Estimated by a model fitted to DFT

Within estimated r2SCAN, vacancy-assisted Re on Zr sites (with V_Zr) in the -1 charge state in ZrO2 (tetragonal) is found to have a migration barrier of 3.51 eV.
Migration of interstitial N in HfO2 (space group P21/c) (monoclinic, charge +3) was studied in ML-estimated r2SCAN, where its activation energy for migration equals 1.88 eV.
Within ML-r2SCAN, interstitial O diffusion in InP (space group F-43m) (zinc-blende, charge -2) is found to have a migration enthalpy of 1.79 eV.
Within estimated r2SCAN, P on interstitial sites, q = +5 in 4H-SiC is found to have a migration barrier of 2.82 eV.